Calculated results with some random noise added

Calculations on the complex formed by a F atom occupying an O lattice site and a Sr atom occupying a Zr lattice site in monoclinic ZrO2 (P21/c) with approximate DFT-HSE06 (remark: the host may rearrange around F_O–Sr_Zr(+2); the host may rearrange around Sr_Zr(0)) yield a binding energy of the complex (energy cost of separating the pair) for F_O^+ + Sr_Zr^0 + h⁺ ⇌ (F_O-Sr_Zr)^2+ of 0.99 eV.

With approximate DFT-HSE06, we obtain for Ta on Hf's site next to Zr on Hf's site in HfO2 (Pca21) a binding energy of the complex (energy cost of separating the pair) for Ta_Hf^0 + Zr_Hf^0 ⇌ (Ta_Hf-Zr_Hf)^0 of 0.31 eV.